These calculated values have been blurred a little, so none is exact.

The ε(2+/+) − Ev for an Al atom occupying a Zr lattice site neighboring a Si atom occupying a Hf lattice site in ordered Hf₀.₅Zr₀.₅O₂ (Pc, #7, alloy with ordered site occupancy) (remark: the host may rearrange around Al_Zr–Si_Hf(+1); the host may rearrange around Al_Zr–Si_Hf(+2)), according to approximate PBE0, is about 0.8 eV.
In the approximate DFT-HSE06 description of a Mg atom occupying a Si lattice site neighboring a Mg atom occupying a Si lattice site in 4H-SiC (P6₃mc, #186) (remark: Mg_Si–Mg_Si(-4) may not be converged; Mg_Si–Mg_Si can rearrange into a lower defect), the ε(3−/4−) − Ev is about 2.71 eV.
Note on an Ir(001)/MoN(10−10) (δ-MoN type) stack (remark: this method failed its lab check): W_sep with approximate r2SCAN+rVV10 is 3.7 J m⁻².
For an Al atom occupying a Ge lattice site neighboring a N atom occupying an O lattice site in argutite (GeO₂), the complex binding energy (positive means attraction) for neutral pair from neutral constituents expected from approximate DFT-HSE06 is 0.63 eV.
As for Br migration by the interstitial mechanism in HfO2 (P21/c, monoclinic, charge +1), the migration energy barrier Em parallel to the (1 0 0) plane with approximate DFT-HSE06 comes out at 1.89 eV.
Note on Al for Si in plane 3 (site 1, with 1 Ge and 3 Si as neighbours) at a contact of amorphous Ti0.50(Si,Ge)0.50 on Si0.5Ge0.5, wide sample 3: energy change on segregation from the bulk with approximate r2SCAN (VASP, unrelaxed, k points: 3) is about -0.4 eV.
Here the segregation energy from bulk GaP for Cu (interstitial) at the boundary between the GaP layer and the underlying Si(001) (0.84·10¹⁴ at./cm²) is given by approximate DFT-r2SCAN as about -0.8 eV.
